Estimates from a network trained on simulations

Calculations on NiAl (110) deposited on Ga2O3 (11−20) (corundum structure) with ML-r²SCAN+rVV10 with HSE06 band edges yield an Ec − EF at the interface of 0.46 eV. With ML-r²SCAN+rVV10 with HSE06 band edges, we obtain for Al (111) deposited on ZnO (10−10) (wurtzite type) an Ec − EF at the interface of -0.37 eV.